Surrogate-model predictions

| Crystal | Case | Theory | Remark | Result |
|---|---|---|---|---|
| Si-I | one Sb atom in place of a host Si atom next to a single O atom replacing Si | estimated HSE06 | - | energy gain upon O_Si(-1) + Sb_Si(+1) → O_Si–Sb_Si(0) 1.53 eV |
| 2H-AlN | vanadium in an interstitial position next to a Li substitutional on Al | ML-estimated HSE06 | shallow levels aren't counted | transition level above valence band (-1/-2) 5.54 eV |